These calculated values have been blurred a little, so none is exact

- HfO2 (Pca21), La on Hf's site next to Y on Hf's site: approximate HSE06 hybrid DFT (remark: the host may rearrange around La_Hf–Y_Hf(+2); the host may rearrange around La_Hf–Y_Hf(+1)) double donor level (2+/+) above Ev 0.33 eV
- Al2O3 (R-3c), K migration by the interstitial mechanism, corundum, charge +1: approximate r2SCAN meta-GGA (0 0 1) in-plane migration barrier 2.56 eV
- cubic Y2O3, nearest-neighbor V(O)–V(O) pair: approximate HSE06 hybrid DFT triple donor level (3+/2+) above Ev 2.56 eV
- SiC (F-43m), interstitial bromine (Br(i)) diffusion, 3C, +1 charge state: approximate HSE06 hybrid DFT (remark: r2SCAN's barrier changed by -0.31 eV from the smaller supercell to the larger, so it may not be converged in the cell's size; In r2SCAN a form with the displaced host atom further from the guest, or the host further rearranged, lies up to 0.4 eV below the lowest compact form) ΔEm for 3D migration 1.29 eV
- BN (F-43m), diffusion of boron-site titanium via boron vacancies, zinc-blende, -2 charge state: approximate r2SCAN meta-GGA ΔEm for 3D migration 5.02 eV
- 2H-WSe2 (P6_3/mmc), nearest-neighbor N(Se)–P(Se) pair: approximate HSE06 hybrid DFT (remark: N_Se–P_Se(-2) has its parts in two layers) double acceptor level (-/2-) above Ev 1.17 eV
- alpha-GaN, nearest-neighbor Fe(Ga)–O(N) pair: approximate HSE06 hybrid DFT binding energy Eb (positive if bound) for Fe(Ga)[0] + O(N)[+] -> (Fe(Ga)–O(N))[+] 0.32 eV
- w-AlN, point defect O(N): approximate HSE06 hybrid DFT transition level (+/-) above Ev 5.2 eV
- B1 MgO, nearest-neighbor Al(Mg)–V(Mg) pair: approximate HSE06 hybrid DFT acceptor level (0/-) above Ev 1.53 eV
- Cu2O (Pn-3m), nearest-neighbor Cl(O)–Zn(Cu) pair: approximate HSE06 hybrid DFT (remark: Cl_O–Zn_Cu(+2) is lower with its parts further apart) binding energy Eb (positive if bound) for p-type limit, EF = Ev -0.45 eV
- zinc-blende GaAs (F-43m), nearest-neighbor Si(Ga)–H(i) pair: approximate HSE06 hybrid DFT binding energy Eb (positive if bound) for Si(Ga)[+] + H(i)[+] -> (Si(Ga)–H(i))[2+] -0.35 eV
- NiSi2 (Fm-3m), He migration by the interstitial mechanism, fluorite-type: approximate r2SCAN meta-GGA ΔEm for 3D migration 3.77 eV
- diamond-cubic Ge, nearest-neighbor P(Ge)–Sb(Ge) pair: approximate HSE06 hybrid DFT transition level (2+/0) above Ev 0.26 eV
- beta-Si3N4, nearest-neighbor C(N)–Mg(Si) pair: approximate HSE06 hybrid DFT (remark: C_N–Mg_Si can rearrange into a lower defect) binding energy Eb (positive if bound) for C(N)[+] + Mg(Si)[-] -> (C(N)–Mg(Si))[0] 1.12 eV
- alpha-quartz SiO2 (P3221), S on O's site next to S on O's site: approximate HSE06 hybrid DFT binding energy Eb (positive if bound) for S(O)[+] + S(O)[+] -> (S(O)–S(O))[2+] 0.86 eV
- Si (Fd-3m), diffusion of silicon-site tin via silicon vacancies, diamond-cubic, neutral: approximate r2SCAN meta-GGA (remark: In r2SCAN, at the lowest form, the triplet lies only +0.04 eV from the closed shell before it relaxes, and it has a path only in the smaller cell) ΔEm for 3D migration 1.31 eV
- C (Fd-3m), nearest-neighbor P(C)–P(C) pair: approximate HSE06 hybrid DFT (remark: P_C–P_C(-1) has rearranged away from the named sites; the host may rearrange around P_C–P_C(-1)) binding energy Eb (positive if bound) for P(C)[0] + P(C)[0] + e⁻ -> (P(C)–P(C))[-] 3.05 eV
- zinc-blende InP (F-43m), nearest-neighbor P(In)–P(In) pair: approximate HSE06 hybrid DFT binding energy Eb (positive if bound) for P(In)[0] + P(In)[0] + 2 e⁻ -> (P(In)–P(In))[2-] 0.89 eV
- monoclinic ZrO2, nearest-neighbor Ta(Zr)–V(Zr) pair: approximate HSE06 hybrid DFT (remark: the host may rearrange around Ta_Zr–v_Zr(0); the host may rearrange around v_Zr(-1); v_Zr can rearrange into a lower defect) binding energy Eb (positive if bound) for Ta(Zr)[+] + V(Zr)[-] -> (Ta(Zr)–V(Zr))[0] 0.39 eV
- CdTe (F-43m), diffusion of cadmium-site copper via cadmium vacancies, zinc-blende, -2 charge state, unpaired electrons: 1: approximate r2SCAN meta-GGA ΔEm for 3D migration 1.01 eV
- sinoite (Si2N2O), nearest-neighbor F(O)–F(O) pair: approximate HSE06 hybrid DFT transition level (0/2-) above Ev 4.42 eV
- GeO2 (P3_121), diffusion of oxygen-site chlorine via oxygen vacancies, α-quartz, +1 charge state: approximate r2SCAN meta-GGA migration energy barrier along the [0 0 1] direction 3.86 eV
- ZnO (P6_3mc), interstitial tantalum (Ta(i)) diffusion, wurtzite, +3 charge state: approximate HSE06 hybrid DFT (remark: In r2SCAN a form with the displaced host atom further from the guest, or the host further rearranged, lies up to 0.6 eV below the lowest compact form; In r2SCAN, at the highest saddle, a mostly filled level lies 0.18 eV above the host's conduction edge, so with that method's gap the defect may not hold this charge there) (0 0 1) in-plane migration barrier 1.21 eV
- hafnon (HfSiO4), point defect V(O): approximate HSE06 hybrid DFT transition level (0/2-) below Ec 0.54 eV